Neither calculated nor measured, every value below is a machine-learned model's estimate of what the named method would find. Some random noise has been added.

[ML-estimated HSE06] The association energy (positive = bound) for neutral defects for a nearest-neighbor Ni_i–N_i pair in zinc-blende ZnS (F-43m) is about 3.44 eV.
At the ML-estimated HSE06 level, the association energy (neutral pair from neutral constituents, energy cost of separating the pair) for Cd on Al's site next to interstitial O in wurtzite AlN (P63mc) is about 1.4 eV.
For the vacancy–S complex (V$_\text{O}$–S$_\text{O}$) in zircon (ZrSiO$_4$), the binding energy E$_b$ for neutral defects (energy released on pairing) expected from ML-estimated HSE06 is 0.4 eV.
With ML-estimated HSE06, the binding energy (positive if they attract) (between neutral defects) for the Sn_Si-Na_i associate in beta-Si3N4 is about 1.03 eV.
The E_bind (neutral defects, energy released on pairing) obtained with ML-estimated HSE06 for a nearest-neighbor Fe_Mo–Zr_i pair in 2H-molybdenum(IV) sulfide is 2.0 eV.
For Mg replacing Ga neighboring Cl replacing O in beta-gallia (C2/m), ML-estimated HSE06 gives the binding energy (positive if they attract) (between neutral defects) as about 4.2 eV.
System: Cl on O's site next to interstitial Sc in α-Al2O3 (R-3c); functional: ML-estimated HSE06; association energy for neutral pair from neutral constituents (positive if bound): -1.5 eV.
In the ML-estimated HSE06 description of the Te_{S}-Na_{i} associate in cubic zinc monosulfide, the association energy (positive = bound) for neutral defects is 0.3 eV.
Applied to substitutional C on the Mo site paired with the O_Se substitutional defect at nearest-neighbour distance in MoSe2 monolayer, ML-estimated HSE06 gives the binding energy (separated minus paired, all defects neutral) as 0.4 eV.
Modelling a defect pair of substitutional Pt on the Si site and the F interstitial in quartz (SiO<sub>2</sub>) (P3<sub>2</sub>21, trigonal) with ML-estimated HSE06, one finds that the binding energy E<sub>b</sub> (> 0 is attractive) for neutral pair from neutral constituents is about 2.99 eV.
The entry for Y on Si's site next to interstitial Cu in α-quartz SiO2 (P3221) records the ML-estimated HSE06 pairing energy (neutral pair from neutral constituents, positive if bound) as 6.5 eV.
